Machine-learning estimates, not calculations

Within surrogate HSE06, the B-on-Si substitution paired with Be substituting for Si at nearest-neighbour distance in low quartz (SiO2) is found to have an association energy for B_Si(0) + Be_Si(+1) → B_Si–Be_Si(+1) of 1.58 eV. Within estimated HSE06, the nearest-neighbour configuration of Ta substituting for Al and a single Mg atom replacing Al in α-Al2O3 (R-3c) is found to have a stabilization energy of the pair in Mg_Al(-1) + Ta_Al(-2) → Mg_Al–Ta_Al(-3) of -0.59 eV.